Machine-learning estimates, not calculations

| compound | symmetry | system | theory | remark | result |
|---|---|---|---|---|---|
| monoclinic HfO2 | P21/c | In on Hf's site next to interstitial Na | surrogate HSE06 | - | E<sub>b</sub> (energy released on pairing) for Fermi level at the host's own trapped hole's level 0.02 eV |
| θ-alumina | #12 | Nb–Ga complex (Nb<sub>Al</sub>–Ga<sub>Al</sub>) | surrogate HSE06 | - | E<sub>b</sub> (energy released on pairing) for Ga<sub>Al</sub><sup>0</sup> + Nb<sub>Al</sub><sup>0</sup> -> (Ga<sub>Al</sub>–Nb<sub>Al</sub>)<sup>0</sup> 0.07 eV |
| Ge | Fd-3m | Re migration by the vacancy mechanism, diamond-cubic, on Ge's site, paired with a vacancy of Ge, charge 0 | ML-predicted r²SCAN | - | migration barrier 1.39 eV |
| zinc-blende ZnS | - | P–Ag complex (P<sub>Zn</sub>–Ag<sub>Zn</sub>) | ML-HSE06 | shallow levels aren't counted | ε(0/−2) − E<sub>v</sub> 2.73 eV |
| gallium phosphide | - | Ni–C complex (Ni<sub>i</sub>–C<sub>i</sub>) | estimated HSE06 | - | E<sub>b</sub> (energy released on pairing) for C<sub>i</sub><sup>-1</sup> + Ni<sub>i</sub><sup>0</sup> -> (C<sub>i</sub>–Ni<sub>i</sub>)<sup>-1</sup> 0.9 eV |
| hafnium silicate | #141 | Sc–F complex (Sc<sub>Si</sub>–F<sub>O</sub>) | ML-predicted HSE06 | shallow levels aren't counted | ε(+2/+1) − E<sub>v</sub> 0.01 eV |
| 4H-SiC | P63mc | Lu on Si's site next to interstitial H | surrogate HSE06 | - | E<sub>b</sub> (energy released on pairing) for Lu<sub>Si</sub><sup>-1</sup> + H<sub>i</sub><sup>-1</sup> -> (Lu<sub>Si</sub>–H<sub>i</sub>)<sup>-2</sup> -0.02 eV |
| β-gallium oxide | #12 | migration of the Al interstitial, 1+ charge state | ML-estimated r²SCAN | - | migration barrier 1.19 eV |
| HZO | #7 | H–Re complex (H<sub>i</sub>–Re<sub>Hf</sub>), an ordered alloy | estimated HSE06 | - | E<sub>b</sub> (energy released on pairing) for Re<sub>Hf</sub><sup>0</sup> + H<sub>i</sub><sup>+1</sup> -> (Re<sub>Hf</sub>–H<sub>i</sub>)<sup>+1</sup> 0.09 eV |
| wurtzite ZnO | P63mc | C on Zn's site next to Sn on Zn's site | ML-predicted HSE06 | shallow levels aren't counted | ε(+4/+2) − E<sub>v</sub> 1.23 eV |
| β-silicon nitride | - | Hf–Ga complex (Hf<sub>Si</sub>–Ga<sub>Si</sub>) | ML-predicted HSE06 | shallow levels aren't counted | ε(0/−1) − E<sub>v</sub> 0.64 eV |
| indium phosphide | - | migration of the Al interstitial, 1+ charge state | surrogate r²SCAN | - | migration barrier 1.27 eV |
| monoclinic zirconia | #14 | Be–vacancy complex (Be<sub>i</sub>–V<sub>Zr</sub>) | estimated HSE06 | shallow levels aren't counted | ε(+2/+1) − E<sub>v</sub> 1.09 eV |
| rutile tin dioxide | #136 | Fe–Cl complex (Fe<sub>i</sub>–Cl<sub>O</sub>) | surrogate HSE06 | shallow levels aren't counted | ε(+2/+1) − E<sub>v</sub> 2.21 eV |
| alpha-quartz silica | - | N–Li complex (N<sub>i</sub>–Li<sub>i</sub>) | estimated HSE06 | shallow levels aren't counted | E<sub>c</sub> − ε(0/−2) 0.11 eV |
| zircon-type ZrSiO<sub>4</sub> | #141 | migration of the N interstitial, 1- charge state | ML-estimated r²SCAN | - | migration barrier 1.29 eV |